Properties predicted by machine learning for possibly hypothetical materials (not simulated directly)

Task: estimate the ML-r²SCAN result for Al27.1Ta7.3Si2.2O63.4 glass (remark: a learned potential made the glass).
Answer: estimated electronic band gap taking tail states into account 3.94 eV